Estimated by a model fitted to DFT

ML-predicted r2SCAN+rVV10 predicts that cubic TaN(100) grown on rhombohedral Y6WO12(01-12) (remark: this method failed a lab check: work of separation) has a work of interfacial separation of 1.89 J/m^2.

ML-predicted r2SCAN+rVV10 gives Al(001) on N-ended Ta2N(0001) (ε-Fe2N structure) (remark: this method has passed no lab check, and failed one on pairs that react) a work of separation (WoS) of 2.28 J/m^2.

ML-predicted r2SCAN+rVV10 gives fcc Pd(111) grown on CaCu5-type YCo5(0001) a work of interfacial separation of 4.51 J/m^2.

ML-predicted r2SCAN+rVV10 predicts that Fd-3m YNi2(111) on P63/mmc BaAgSb(0001) (remark: this method failed a lab check: work of separation) has a work of interfacial separation of 1.62 J/m^2.

ML-predicted r2SCAN+rVV10 gives tetragonal Nb3B2(100) grown on hexagonal Ti(10-10) a work of interfacial separation of 5.13 J/m^2.

ML-predicted r2SCAN+rVV10 gives orthorhombic Cu2SnTe3(121) grown on WC-type MoP(0001) a work of interfacial separation of 2.84 J/m^2.

ML-predicted r2SCAN+rVV10 predicts that CaCu5-type YCo5(0001) grown on C15 MgCu2(111) has a work of interfacial separation of 3.95 J/m^2.

ML-predicted r2SCAN+rVV10 gives P41212 SiO2(100) on P63/mmc MoS2(0001) a work of interfacial separation of 0.67 J/m^2.

ML-predicted r2SCAN+rVV10 gives monoclinic HfZrO4(001) [ferroelectric hafnia (100)] grown on cubic BP(100) a work of interfacial separation of 2.12 J/m^2.

ML-predicted r2SCAN+rVV10 gives I4/mcm Co2B(211) on Im-3m Mo(100) a work of interfacial separation of 5.25 J/m^2.

ML-predicted r2SCAN+rVV10 gives Ce(111) on Mo2N(001) (anti-anatase structure) (remark: this method has passed no lab check, and failed one on pairs that react) a work of separation (WoS) of 3.22 J/m^2.

ML-predicted r2SCAN+rVV10 gives orthorhombic NiGe(001) grown on fcc Th(100) a work of interfacial separation of 3.33 J/m^2.

ML-predicted r2SCAN+rVV10 predicts that MAX-phase V2GaC(0001) grown on hexagonal WC(10-10) has a work of interfacial separation of 6.34 J/m^2.

ML-predicted r2SCAN+rVV10 predicts that P63/mmc BN(0001) on F-43m YNiBi(110) has a work of interfacial separation of 0.36 J/m^2.

ML-predicted r2SCAN+rVV10 predicts that cubic MgAu(110) grown on tetragonal TiAlN2(110) [rock salt (100)] has a work of interfacial separation of 1.15 J/m^2.

ML-predicted r2SCAN+rVV10 predicts that cubic HfW2(100) grown on tetragonal BiOCl(001) (remark: this method failed a lab check: work of separation) has a work of interfacial separation of 1.06 J/m^2.

ML-predicted r2SCAN+rVV10 gives P63/mmc Ti2AlN(0001) on Fd-3m Ti2C(111) a work of interfacial separation of 5.54 J/m^2.

ML-predicted r2SCAN+rVV10 predicts that AlB2-type YSi2(10-10) grown on tetragonal TiAlN2(001) [rock salt (100)] has a work of interfacial separation of 2.58 J/m^2.

ML-predicted r2SCAN+rVV10 gives Pb(001) on HfC(110) (rock salt structure) (remark: this method has passed no lab check, and failed one on pairs that react) a work of separation (WoS) of 2.16 J/m^2.

ML-predicted r2SCAN+rVV10 gives tetragonal Mo5Ge3(110) grown on cubic Nb3Al2C(100) a work of interfacial separation of 3.9 J/m^2.

ML-predicted r2SCAN+rVV10 predicts that tetragonal SmSF(001) grown on cubic BaTe(100) has a work of interfacial separation of 0.35 J/m^2.

ML-predicted r2SCAN+rVV10 gives cubic Yb(100) grown on cubic La(100) a work of interfacial separation of 1.61 J/m^2.

ML-predicted r2SCAN+rVV10 predicts that Pm-3m ZrRh3(100) on Pm-3m TiIr3(111) has a work of interfacial separation of 4.81 J/m^2.

ML-predicted r2SCAN+rVV10 gives In(101) on V-ended V2AlC(0001) (211 MAX structure) (remark: this method has passed no lab check, and failed one on pairs that react) a work of separation (WoS) of 3.12 J/m^2.

ML-predicted r2SCAN+rVV10 gives WC-type ZrTe(10-11) grown on orthorhombic TiSi(210) a work of interfacial separation of 2.19 J/m^2.

ML-predicted r2SCAN+rVV10 gives hexagonal PdTe(10-10) grown on cubic MgAg(100) a work of interfacial separation of 1.49 J/m^2.

ML-predicted r2SCAN+rVV10 gives hexagonal Pt2Si3(10-10) grown on bcc Na(110) a work of interfacial separation of 1.58 J/m^2.

ML-predicted r2SCAN+rVV10 gives R-3m Ge4As2Te7(0001) on R-3m SnSb2Te4(0001) a work of interfacial separation of 0.33 J/m^2.

ML-predicted r2SCAN+rVV10 predicts that Im-3m Mo(110) on P6/mmm ScB2(0001) has a work of interfacial separation of 6.09 J/m^2.

ML-predicted r2SCAN+rVV10 predicts that ZrSi2-type HfGe2(021) grown on fcc Co(110) has a work of interfacial separation of 3.27 J/m^2.

ML-predicted r2SCAN+rVV10 predicts that orthorhombic CaAg(010) grown on monoclinic Ba2Bi2O5(100) (remark: this method failed a lab check: work of separation) has a work of interfacial separation of 1.15 J/m^2.

ML-predicted r2SCAN+rVV10 gives Ccce AuSn4(010) on R-3m CuAlO2(11-20) (remark: this method failed a lab check: work of separation) a work of interfacial separation of 0.68 J/m^2.